Machine-learning estimates, not calculations

ML-HSE06 predicts that the nearest-neighbour pair of an interstitial N atom and N at an interstitial site in monoclinic HfO2 (space group P21/c) (remark: shallow levels aren't counted) has a -2/-4 thermodynamic level (from VBM) of 4.1 eV.